A fitted model's guesses for materials that may not exist (not first-principles results)

At the ML-HSE06 level, O on F's site in Pr5Mn2O8(SeO3)3F (space group P-1) (remark: further charges may be stable; 4f levels left out) shows a donor level (0/+1) above Ev of 0.2 eV.
At the ML-r2SCAN+U level, triclinic BaSr3Fe4P2O13 (space group P1) shows a G-modulus of 40 GPa.
According to ML-r2SCAN, the (201) surface plane of tetragonal PtAgZn2 (space group P4/mmm) has an electron work function of 4.5 eV.
According to ML-r2SCAN, Ni3Ag2Au6 (space group C2/m) has a plasma energy of 4.9 eV.
According to ML-r2SCAN, Hf6In2ON (space group I4/mmm) has a plasma energy of 2.9 eV.
At the ML-r2SCAN level, hexagonal ScPd2Al (space group P63/mmc) shows a ρ(300 K) of 20 μΩ·cm.
At the ML-r2SCAN level, monoclinic KCaPS4 (space group P21/m) shows an effective mass of electrons of 0.9 m₀.
At the ML-r2SCAN level, the (011) surface plane of GdFeO3-type TbGaO3 (remark: 4f levels left out) shows a valence band maximum below the vacuum level of 6.3 eV.
According to ML-r2SCAN, ScCu2Ga on InGaP2(001) has an interfacial energy γ of -0.2 J/m^2.
According to ML-r2SCAN, the VH2/InGaAs2(110) interface has an interfacial energy γ of 1.2 J/m^2.
According to ML-r2SCAN, Eu/Pt site exchange in tetragonal EuPtGe3 (space group I4mm) (charge: 0) has a site-exchange energy for two neighboring atoms of 4.1 eV.
According to ML-PBEsol, the (10-14) surface plane of rhombohedral Hf7Th3Ti7Cd2C15 (space group R-3m) has an electron work function of 3.4 eV.